Provenance: each value below was estimated by a machine-learned model emulating the named method, and none was calculated or measured. Some random noise has been added.

Our ML-estimated r2SCAN estimate of the work of separation after relaxation for PtCoO2(11-20) (delafossite structure) coated with Pt(001), with Mg at an areal density of 5.8 nm^-2 at the boundary (remark: not checked against measurements) is 2.66 J/m².
ML-estimated r2SCAN impurity-modified work of separation for the W(110)-on-La2SiO5(-101) (X1 oxyorthosilicate structure) interface carrying Ti impurities at 4.1e14 cm⁻² (remark: not checked against measurements): 1.1 J/m².
The short answer is that the ML-estimated HSE06 neutral-state binding energy for a single H interstitial as a nearest neighbour of a vacancy on the Ti sublattice in tetragonal SrTiO3 is 4.6 eV.
Within the ML-estimated HSE06 approximation, the neutral-state binding energy for a complex of a single Ru atom replacing Al and In at a site normally held by Al at nearest-neighbour separation in zinc-blende AlAs takes the value 0.13 eV.
Question: For an interstitial H atom at the Mo3Ge/SiGe(110) interface (remark: an idealized interface), what is the dopant segregation energy (positive if the dopant prefers the semiconductor interior to every interface site) in ML-estimated r2SCAN? Answer: -1.4 eV.
For the separation energy per unit area (after relaxation, impurity kept on the side that minimizes the energy) for an interface holding 9.1e14 atoms/cm² of Mg between Ag(001) and WO2(111) (tugarinovite structure) (remark: not checked against measurements), the ML-estimated r2SCAN value is about 1.7 J/m².
Using ML-estimated r2SCAN+rVV10, we find that the work of separation for the Co(0001)/ζ-Fe2N-type Mo2C(101) stack with F at 0.44 monolayer coverage between the layers (remark: this method has passed no lab check, and failed one on pairs that react) is about 0.75 J/m².
According to ML-estimated r2SCAN+rVV10, the work of adhesion (energy per area to part the interface into relaxed surfaces, leaving the impurity where the energy is lower) for the TiN(001)/TaN(110) (rock salt structure) stack with Zr at 0.54 monolayer coverage between the layers (remark: this method has passed no lab check, and failed one on pairs that react) equals 2.0 J/m².
ML-estimated r2SCAN+rVV10 predicts the work of separation after relaxation for the interface between TiN(001) and Ta2C(01-11) (anti-CdI2 structure) containing Cl impurities at 6.7e14 cm⁻² (remark: this method has passed no lab check, and failed one on pairs that react) to be 0.7 J/m2.
Within the ML-estimated r2SCAN approximation, the best-site segregation energy for substitutional P on the Si site at the plane of contact between La3In and Si(001) (remark: an idealized interface) takes the value about -1.2 eV.
If you need the neutral-interstitial binding energy for the complex formed when the Na interstitial joins a monovacancy with three Sn substituted in its first shell in germanium, ML-estimated HSE06 gives about 1.01 eV.
This section concerns the Os(0001)-on-Co2Si-type Ni2Si(210) interface carrying O at a dose of 1.1e15 cm^-2 (remark: this method has passed no lab check, and failed one on pairs that react), whose separation energy per unit area (after relaxation, impurity kept on the side that minimizes the energy) in ML-estimated r2SCAN+rVV10 is 1.36 J/m².
For interstitial W paired with Si occupying one O site at nearest-neighbour distance in HfZrO4 (Pc), we find the ML-estimated HSE06 pair stabilization energy (energy saved by combining two neutral defects into a neutral complex) to be 2.5 eV.
The ML-estimated r2SCAN+rVV10 data give the impurity-modified work of separation for a layer of Ga(010) on a substrate of Sr-ended cubic perovskite-type SrVO3(001) with 1/4 ML of Cl sandwiched between them (remark: this method has passed no lab check, and failed one on pairs that react) as 0.62 J/m².
For one N atom in place of a host Ge atom at an interface site in the Ag/Ge(001) stack (remark: an idealized interface), the ML-estimated r2SCAN segregation energy is -1.2 eV.
Here the dopant segregation energy for an extra Cl atom between lattice sites at the Yb/Si(110) interface (remark: an idealized interface) is given by ML-estimated r2SCAN as -7.16 eV.
The ML-estimated HSE06 value of the defect binding energy (pair and separate parts all uncharged, positive means bound) for substitutional As on the Ga site adjacent to an extra Ag atom between lattice sites in Ga2O3 (C2/m) is about 0.3 eV.
